# Approximate values from a learned model for possibly hypothetical materials (not simulated directly)

Sr6Mg23Y in Fm-3m by ML-r2SCAN, quasi-harmonic to first order -> average linear CTE at 300 K (r2SCAN) 18.5 10⁻⁶/K